crystal & functional & remark & valence band lineup (film measured from the substrate) [eV] \\
\hline
NaCl(100) on a NdOBr(001) substrate, lattice match 2 & ML-r2SCAN+rVV10 with HSE06 band edges & 4f levels left out & -0.05 \\
HgCdTe$_{2}$(001) [zincblende (100)] on an AlN(10$\bar{1}$0) substrate, lattice match 2 & ML-r2SCAN+rVV10 with HSE06 band edges & - & 1.71 \\